Predictions of a model fitted to DFT:

1. I4/mmm VNi3(112) on I-42d AgInS2(110): ML-r2SCAN+rVV10 (remark: this method failed a lab check) ideal work of separation 2.19 J m⁻²
2. trigonal SrMg2Sb2(0001) on a cubic MnS(100) substrate: ML-r2SCAN+rVV10 (remark: this method failed a lab check) ideal work of separation 0.79 J m⁻²
3. Fm-3m BaO(100) on Pmn21 Ag3AsS4(010): ML-r2SCAN+rVV10 (remark: this method failed a lab check) ideal work of separation 0.52 J m⁻²
4. hexagonal LiPd(0001) on a TiAl3-type NbGa3(112) substrate: ML-r2SCAN+rVV10 (remark: this method failed a lab check) ideal work of separation 2.98 J m⁻²
5. I-42d CuInS2(110) on Immm CsS(011): ML-r2SCAN+rVV10 (remark: this method failed a lab check) ideal work of separation 0.48 J m⁻²
6. Fm-3m Al(111) on P63/mmc InGaO3(0001): ML-r2SCAN+rVV10 (remark: this method failed a lab check) ideal work of separation 1.80 J m⁻²
7. cubic PbTe(111) on a B1 LiF(100) substrate: ML-r2SCAN+rVV10 (remark: this method failed a lab check) ideal work of separation 0.19 J m⁻²
8. cubic RuS2(100) on a rhombohedral YI3(0001) substrate: ML-r2SCAN+rVV10 (remark: this method failed a lab check) ideal work of separation 0.35 J m⁻²